Surrogate-model predictions

Pnma NiGe(001)/P-31m SrSb₂O₆(10-12) | ML-estimated r2SCAN+rVV10 (remark: this method failed a lab check: work of separation) | work of separation per unit area 1.7 J m-2
F-43m TmNiSb(110)/F-43m YNiBi(100) | ML-estimated r2SCAN+rVV10 | work of separation per unit area 2.1 J m-2